Estimated by a model fitted to DFT

Compound; Theory; Remark; Work of separation [J/m²]
CdAs2(100) (I4_122) on a LaCuO2(11-20) (R-3m) substrate; ML-predicted r²SCAN+rVV10; -; 0.76
YSi2(10-10) (P6/mmm) on a NaScO2(10-14) (R-3m) substrate; ML-predicted r²SCAN+rVV10; this method failed a lab check: work of separation; 0.73
Ta4AlC3(0001) (P6_3/mmc) on a Nd2O2Se(0001) (P-3m1) substrate; ML-predicted r²SCAN+rVV10; this method failed a lab check: work of separation; 1.92
Pt3Ge2(100) (Pnma) on a MnIr(110) (P4/mmm) substrate; ML-predicted r²SCAN+rVV10; -; 4.07
P4/mmm NbRu(110) on Pnma GeS(100); ML-predicted r²SCAN+rVV10; this method failed a lab check: work of separation; 2.27
HfRu(100) (Pm-3m) on an AgI(100) (F-43m) substrate; ML-predicted r²SCAN+rVV10; this method failed a lab check: work of separation; 2.07
P6/mmm TaB2(10-12) on I-4 ZnIn2Te4(100); ML-predicted r²SCAN+rVV10; this method failed a lab check: work of separation; 1.61
Co2MnSi(110) (Fm-3m) on a Bi3Se4(0001) (R-3m) substrate; ML-predicted r²SCAN+rVV10; -; 1.43